Approximate values from a learned model (not simulated directly)

1. ZrHfRb intermetallic in P-62m, #189, (11-21) face: ML-r2SCAN r2SCAN-calculated oxygen adsorption energy ΔE_O -2.88 eV
2. strontium yttrium gallium sulfide (Sr2YGaS5) in P21, #4, (001) face: an ML model of the study of adsorption in HSE06 (starting from r2SCAN's structures) O adsorption energy (HSE06) 1.51 eV
3. Hf5PdSb2 in I4/mcm, (100) surface: ML-RPBE RPBE-calculated hydrogen adsorption energy ΔE_H* -0.99 eV
4. YNi4Co intermetallic in Cmmm, #65, (021) face: ML-RPBE RPBE-calculated sulfur adsorption energy ΔE_S* -2.66 eV
5. strontium gallium aluminum selenide (Sr2GaAlSe5) in P-31c, #163, (11-24) face: an ML model of the study of adsorption in HSE06+D4 (starting from r2SCAN's structures) energy of adsorption of CO from the D4-corrected HSE06 hybrid functional -0.52 eV
6. calcium magnesium oxide (CaMg4O5) in C2, #5, (100) face: ML-r2SCAN r2SCAN-calculated sulfur adsorption energy ΔE_S 0.57 eV
7. FeRu15Ag4 intermetallic in P4/mmm, #123, (110) face: ML-r2SCAN DFT-r2SCAN NH3 adsorption energy -0.99 eV
8. Ni4Cu2Zn intermetallic in C2/m, #12, (22-1) face: ML-r2SCAN r2SCAN-calculated sulfur adsorption energy ΔE_S -2.07 eV
9. P3W2O12 (011) surface in Pbcn, #60: ML-BEEF-vdW, on RPBE's structures ΔE_CO* (BEEF-vdW) -1.10 eV
10. Yb2Pa2As3Se (013) surface in P2, #3: an ML model of the study of adsorption in HSE06 (starting from r2SCAN's structures) ΔE_ads(OH) at the HSE06 level -1.87 eV
11. HfCo3 intermetallic in Pm-3m, #221, (111) face: ML-RPBE DFT-RPBE OH adsorption energy -1.05 eV
12. niobium rhenium germanide (NbReGe) in Pnma, #62, (210) face: ML-r2SCAN r2SCAN-calculated nitrogen adsorption energy ΔE_N -1.31 eV